Within ML-r²SCAN, Be2CH2 [P-3m1] is found to have a density of 1.6 g/cm³.
Within ML-r²SCAN, the (100) facet of orthorhombic Ba<sub>4</sub>OS<sub>3</sub> [#25] is found to have a filled surface states above valence top of 0.24 eV.
A neutral N vacancy in AcC6N9 [Cmcm] (N-rich) was studied in ML-r²SCAN, where its change of net moment equals 1.0 μB.
orthorhombic InBS<sub>3</sub> [#33] was studied in ML-r²SCAN, where its highest polar longitudinal frequency equals 880 cm-1.
cubic HoFO [#216] was studied in ML-r²SCAN, where its hole Frohlich coupling equals 6.
Rh2Cu2Al [C2/m] was studied in ML-r²SCAN, where its density equals 9 g/cm³.
Within ML-r²SCAN, tetragonal IrRh<sub>8</sub>Ru<sub>2</sub>Nb [#139] is found to have a density of 13 g/cm³.
monoclinic K<sub>3</sub>LaP<sub>2</sub>O<sub>8</sub> [#11] was studied in ML-r²SCAN + SOC, where its conduction spin splitting coefficient α equals 0.000 eV Å.
Within ML-r²SCAN+rVV10 shifted to the HSE06 gap, monoclinic Sb<sub>2</sub>Se<sub>2</sub>Te [#12] is found to have an efficiency of an ideal solar cell 0.5 μm thick by direct absorption of 24 %.
Within ML-r²SCAN+rVV10, tetragonal In<sub>2</sub>IF<sub>2</sub> [#139] is found to have a states at the Fermi level of 0.26 per eV per atom.
trigonal NiRaIO<sub>6</sub> [#149] was studied in ML-r²SCAN, where its electron mass (along c) equals 7 m_e.
Within ML-r²SCAN+rVV10, monoclinic PtGd<sub>4</sub>Te<sub>2</sub>S [#10] is found to have an interband ε2 (0.5 eV) of 36.